Estimates for ideal, clean interfaces

[surrogate r²SCAN+rVV10] SrHg (110)/FeCo (110): work of separation = 2.35 J/m²
[surrogate r²SCAN+rVV10] LaCd (111)/CoPt (101): work of separation = 3.13 J/m²
[surrogate r²SCAN+rVV10] Cs2SnCl6 (110)/BaZnF4 (010): work of separation = 0.19 J/m²
[surrogate r²SCAN+rVV10] interface between Ir (111) and MoSi2 (101) (molybdenum disilicide type) (remark: this method has passed no lab check, and failed one on pairs that react): work of separation = 4.46 J/m²
[surrogate r²SCAN+rVV10] Fm-3m Pt(110) on P2/c GdTaO4(010) (remark: this method failed a lab check: work of separation): work of separation = 1.12 J/m²
[surrogate r²SCAN+rVV10] ThNi2 (10-10)/Ta5B6 (010): work of separation = 5.87 J/m²
[surrogate r²SCAN+rVV10] TaSi2 (10-11)/Mo (110): work of separation = 4.33 J/m²
[surrogate r²SCAN+rVV10] Pnma PtSi(011) on Fd-3m LaRu2(100): work of separation = 3.41 J/m²
[surrogate r²SCAN+rVV10] Pnma ZrGe(001) on Fd-3m LaNi2(110): work of separation = 2.76 J/m²
[surrogate r²SCAN+rVV10] TiSi (210)/TiGe2 (111): work of separation = 2.45 J/m²
[surrogate r²SCAN+rVV10] TiRu (111)/cubic ZnS (111)A (remark: this method failed a lab check: work of separation): work of separation = 2.52 J/m²
[surrogate r²SCAN+rVV10] Ni2Si (100)/Ta2Te3 (20-1): work of separation = 1.57 J/m²